the a-HfO2–Fe3Re interface, interfacial oxygen 2 nm⁻² was studied in ML-r2SCAN (remark: a learned potential made the glass; this method failed a lab check), where its eWF equals 4.41 eV.
A dilute Sn solute in Al in Fm-3m was studied in ML-r2SCAN, where its solution energy E_sol (elemental solute reference) equals 1.14 eV.
Within ML-HSE06, N_{O} in Cs3IO5 in Cmcm, #63 (remark: further charges may be stable) is found to have an E(-1/0) - E_VBM of 2.81 eV.
Within ML-r2SCAN with HSE06 band edges, YGa2/Ga2AsP (110) (remark: this method failed a lab check) is found to have an n-type Schottky barrier of 0.96 eV.